crystal, theory, remark, VBO (first layer relative to the second layer) [eV]
"β-AlInxGa1−xO3 (x = 0.25)–β-(AlxIn1−x)2O3 (x = 0.75) heterointerface, (010) orientation, at the in-plane lattice constant of β-AlIn0.25Ga0.75O3", an ML model of a dielectric-dependent hybrid + SOC, this method failed a lab check, 0.16
"CaxPb1−xSnO3 (x = 0.5)–BiScO3 heterointerface, (001) orientation, at the in-plane lattice constant of KTaO3", an ML model of a dielectric-dependent hybrid + SOC, this method failed a lab check, -0.13